Surrogate-model predictions

formula & system & theory & remark & E(2+/+) - E$_{VBM}$ [eV] \\
\hline
ferroelectric orthorhombic HfO$_2$ & interstitial Mn complexed with substitutional Lu on the Hf site ($\mathrm{Mn_{i}}$–$\mathrm{Lu_{Hf}}$) & surrogate HSE06 & shallow levels aren't counted & 2.33 \\